Approximate values from a learned model for real and hypothetical materials (not first-principles results).

formula  method  remark  result
silicon with a Ga$_{0.8}$Sn$_{0.2}$O$_{1.6}$ overlayer  ML-r2SCAN with hybrid band edges  a learned potential made the glass; this method failed a lab check  barrier height for electrons going from Si to Ga$_{0.8}$Sn$_{0.2}$O$_{1.6}$ -0.90 eV
4H-SiC with a Nb$_{0.7}$Si$_{0.3}$O$_{2.35}$ overlayer  ML-r2SCAN with hybrid band edges  a learned potential made the glass; this method failed a lab check  barrier height for electrons going from 4H-SiC to Nb$_{0.7}$Si$_{0.3}$O$_{2.35}$ 0.10 eV
germanium with a Hf$_{0.9}$Tb$_{0.1}$O$_{1.95}$ overlayer  ML-r2SCAN with hybrid band edges  a learned potential made the glass; this method failed a lab check; 4f levels left out  barrier height for electrons going from Ge to Hf$_{0.9}$Tb$_{0.1}$O$_{1.95}$ 2.71 eV
gallium nitride with a Ge$_{0.9}$B$_{0.1}$O$_{1.42}$N$_{0.35}$ overlayer  ML-r2SCAN with hybrid band edges  a learned potential made the glass; this method failed a lab check  barrier height for electrons going from GaN to Ge$_{0.9}$B$_{0.1}$O$_{1.42}$N$_{0.35}$ 0.96 eV
gallium nitride with a Nb$_{0.8}$Sn$_{0.2}$O$_{1.6}$ overlayer  ML-r2SCAN with hybrid band edges  a learned potential made the glass; this method failed a lab check  barrier height for electrons going from GaN to Nb$_{0.8}$Sn$_{0.2}$O$_{1.6}$ 0.57 eV
amorphous Si0.8Sc0.2O1.16N0.5 on Ge  ML-r2SCAN with hybrid band edges  a learned potential made the glass; this method failed a lab check  barrier height for electrons going from Ge to Si$_{0.8}$Sc$_{0.2}$O$_{1.16}$N$_{0.5}$ 3.39 eV
Si$_3$Ge with a P$_{0.8}$Y$_{0.2}$O$_{2.3}$ overlayer  ML-r2SCAN with hybrid band edges  a learned potential made the glass; this method failed a lab check  barrier height for electrons going from Si$_3$Ge to P$_{0.8}$Y$_{0.2}$O$_{2.3}$ 3.93 eV
gallium nitride with a Ge$_{0.3}$Ti$_{0.7}$O$_2$ overlayer  ML-r2SCAN with hybrid band edges  a learned potential made the glass; this method failed a lab check  barrier height for electrons going from GaN to Ti$_{0.7}$Ge$_{0.3}$O$_2$ 1.05 eV
gallium arsenide with a TmN$_{0.14}$O$_{1.29}$ overlayer  ML-r2SCAN with hybrid band edges  a learned potential made the glass; this method failed a lab check; 4f levels left out  barrier height for electrons going from GaAs to Tm$_1$O$_{1.29}$N$_{0.14}$ 1.74 eV
4H-SiC with a Ti$_{0.5}$Sn$_{0.5}$O$_{1.71}$N$_{0.19}$ overlayer  ML-r2SCAN with hybrid band edges  a learned potential made the glass; this method failed a lab check  barrier height for electrons going from 4H-SiC to Ti$_{0.5}$Sn$_{0.5}$O$_{1.71}$N$_{0.19}$ -0.69 eV
indium phosphide with a Mg$_{0.7}$Al$_{0.3}$O$_{0.84}$N$_{0.21}$ overlayer  ML-r2SCAN with hybrid band edges  a learned potential made the glass; this method failed a lab check  barrier height for electrons going from InP to Mg$_{0.7}$Al$_{0.3}$O$_{0.84}$N$_{0.21}$ 1.87 eV
silicon with a Hf$_{0.5}$Y$_{0.5}$O$_{1.07}$N$_{0.46}$ overlayer  ML-r2SCAN with hybrid band edges  a learned potential made the glass; this method failed a lab check  barrier height for electrons going from Si to Hf$_{0.5}$Y$_{0.5}$O$_{1.07}$N$_{0.46}$ 1.22 eV